These calculated values have been blurred a little, so none is exact

When N on O's site next to a vacancy of O in monoclinic HfO2 [P21/c] is calculated with approximate HSE, the binding energy (positive if they attract) (between neutral defects) is 2.61 eV.